Calculated results with some random noise added

compound  case  theory  remark  result
rutile SnO2  As in interstitial configuration with charge +3  approximate HSE06  r2SCAN's barrier changed by -0.36 eV from the smaller supercell to the larger, so it may not be converged in the cell's size  energy barrier for diffusion (excluding formation) (in all three dimensions) 1.68 eV
quartz-type GeO2  Ni atom at an interstitial site in charge state +2, unpaired electrons: 2  approximate r2SCAN  -  hopping barrier for long-range diffusion (along [0 0 1]) 0.59 eV